formula	method	remark	result
Si0.6Mg0.4O1.6 on top of single-layer MoS2	ML-r²SCAN with hybrid band edges	a learned potential made the glass; this method failed a lab check	barrier height for electrons going from MoS2 to Si0.6Mg0.4O1.6 2.92 eV
amorphous Ga2O3 on SiGe	ML-r²SCAN with hybrid band edges	a learned potential made the glass; this method failed a lab check	barrier height for electrons going from SiGe to Ga2O3 -0.33 eV
Ta0.9Nb0.1O2.5 on top of InGaAs2	ML-r²SCAN with hybrid band edges	a learned potential made the glass; this method failed a lab check	barrier height for electrons going from InGaAs2 to Ta0.9Nb0.1O2.5 1.89 eV
Hf0.9B0.1O1.42N0.35 on top of GaN	ML-r²SCAN with hybrid band edges	a learned potential made the glass; this method failed a lab check	barrier height for electrons going from GaN to Hf0.9B0.1O1.42N0.35 1.49 eV
Sc0.6Nb0.4O1.16N0.5 on top of GaN	ML-r²SCAN with hybrid band edges	a learned potential made the glass; this method failed a lab check	barrier height for electrons going from GaN to Sc0.6Nb0.4O1.16N0.5 0.55 eV
amorphous TaYO4 on monolayer WS2	ML-r²SCAN with hybrid band edges	a learned potential made the glass; this method failed a lab check	barrier height for electrons going from WS2 to TaYO4 1.77 eV
amorphous Si0.7Zn0.3O1.24N0.31 on 4H-SiC	ML-r²SCAN with hybrid band edges	a learned potential made the glass; this method failed a lab check	barrier height for electrons going from 4H-SiC to Si0.7Zn0.3O1.24N0.31 1.30 eV
Hf0.8Be0.2O1.54N0.17 on top of single-layer WSe2	ML-r²SCAN with hybrid band edges	a learned potential made the glass; this method failed a lab check	barrier height for electrons going from WSe2 to Hf0.8Be0.2O1.54N0.17 1.61 eV
Ti0.5Ta0.5O1.93N0.21 on top of 4H-SiC	ML-r²SCAN with hybrid band edges	a learned potential made the glass; this method failed a lab check	barrier height for electrons going from 4H-SiC to Ti0.5Ta0.5O1.93N0.21 -0.26 eV
amorphous Mg2Nb2O7 on GaN	ML-r²SCAN with hybrid band edges	a learned potential made the glass; this method failed a lab check	barrier height for electrons going from GaN to Mg2Nb2O7 1.11 eV
PO2.14N0.24 on top of GaN	ML-r²SCAN with hybrid band edges	a learned potential made the glass; this method failed a lab check	barrier height for electrons going from GaN to P1O2.14N0.24 4.64 eV
CaS on top of 4H-SiC	ML-r²SCAN with hybrid band edges	a learned potential made the glass; this method failed a lab check	barrier height for electrons going from 4H-SiC to CaS -0.11 eV
Hf0.7Y0.3O1.85 on top of Ga2AsP	ML-r²SCAN with hybrid band edges	a learned potential made the glass; this method failed a lab check	barrier height for electrons going from Ga2AsP to Hf0.7Y0.3O1.85 1.65 eV
Hf0.9Al0.1O1.19N0.51 on top of GaN	ML-r²SCAN with hybrid band edges	a learned potential made the glass; this method failed a lab check	barrier height for electrons going from GaN to Hf0.9Al0.1O1.19N0.51 1.17 eV
Al0.8Si0.2O1.6 on top of SiGe3	ML-r²SCAN with hybrid band edges	a learned potential made the glass; this method failed a lab check	barrier height for electrons going from SiGe3 to Al0.8Si0.2O1.6 2.72 eV
amorphous Ta0.6Si0.4O2.3 on Ga2AsP	ML-r²SCAN with hybrid band edges	a learned potential made the glass; this method failed a lab check	barrier height for electrons going from Ga2AsP to Ta0.6Si0.4O2.3 1.07 eV
B2Ca2O5 on top of single-layer MoS2	ML-r²SCAN with hybrid band edges	a learned potential made the glass; this method failed a lab check	barrier height for electrons going from MoS2 to B2Ca2O5 3.63 eV
Nb0.9Zr0.1O2.45 on top of InP	ML-r²SCAN with hybrid band edges	a learned potential made the glass; this method failed a lab check	barrier height for electrons going from InP to Nb0.9Zr0.1O2.45 1.29 eV
B2Pr2O7 on top of GaN	ML-r²SCAN with hybrid band edges	a learned potential made the glass; this method failed a lab check; 4f levels left out	barrier height for electrons going from GaN to B2Pr2O7 2.63 eV
Y0.8Sr0.2O1.2N0.13 on top of InSb	ML-r²SCAN with hybrid band edges	a learned potential made the glass; this method failed a lab check	barrier height for electrons going from InSb to Y0.8Sr0.2O1.2N0.13 2.63 eV
amorphous Po0.8Ga0.2O1.9 on GaN	ML-r²SCAN with hybrid band edges	a learned potential made the glass; this method failed a lab check	barrier height for electrons going from GaN to Po0.8Ga0.2O1.9 0.49 eV
ZnO on top of single-layer WS2	ML-r²SCAN with hybrid band edges	a learned potential made the glass; this method failed a lab check	barrier height for electrons going from WS2 to ZnO 0.07 eV
Ga0.6Er0.4O1.5 on top of SiGe	ML-r²SCAN with hybrid band edges	a learned potential made the glass; this method failed a lab check; 4f levels left out	barrier height for electrons going from SiGe to Ga0.6Er0.4O1.5 0.78 eV
Si0.6Hf0.4O1.45N0.36 on top of SiGe3	ML-r²SCAN with hybrid band edges	a learned potential made the glass; this method failed a lab check	barrier height for electrons going from SiGe3 to Si0.6Hf0.4O1.45N0.36 2.72 eV
amorphous Pd0.9Ca0.1O1.9 on InAlAs2	ML-r²SCAN with hybrid band edges	a learned potential made the glass; this method failed a lab check	barrier height for electrons going from InAlAs2 to Pd0.9Ca0.1O1.9 0.29 eV
Ca0.8Nb0.2O1.8N0.2 on top of GaN	ML-r²SCAN with hybrid band edges	a learned potential made the glass; this method failed a lab check	barrier height for electrons going from GaN to Ca0.8Nb0.2O1.8N0.2 1.50 eV
amorphous Hf0.6Ti0.4O2 on monolayer MoS2	ML-r²SCAN with hybrid band edges	a learned potential made the glass; this method failed a lab check	barrier height for electrons going from MoS2 to Hf0.6Ti0.4O2 1.32 eV
Al0.9Ta0.1O1.16N0.29 on top of In2AsP	ML-r²SCAN with hybrid band edges	a learned potential made the glass; this method failed a lab check	barrier height for electrons going from In2AsP to Al0.9Ta0.1O1.16N0.29 2.96 eV
Y0.7Hf0.3O1.65 on top of Si	ML-r²SCAN with hybrid band edges	a learned potential made the glass; this method failed a lab check	barrier height for electrons going from Si to Y0.7Hf0.3O1.65 1.65 eV
Dy0.6Er0.4O1.5 on top of SiGe	ML-r²SCAN with hybrid band edges	a learned potential made the glass; this method failed a lab check; 4f levels left out	barrier height for electrons going from SiGe to Dy0.6Er0.4O1.5 1.93 eV
La2Hf2O7 on top of single-layer MoS2	ML-r²SCAN with hybrid band edges	a learned potential made the glass; this method failed a lab check	barrier height for electrons going from MoS2 to La2Hf2O7 3.43 eV
Lu0.6P0.4O1.9 on top of GaN	ML-r²SCAN with hybrid band edges	a learned potential made the glass; this method failed a lab check	barrier height for electrons going from GaN to Lu0.6P0.4O1.9 3.14 eV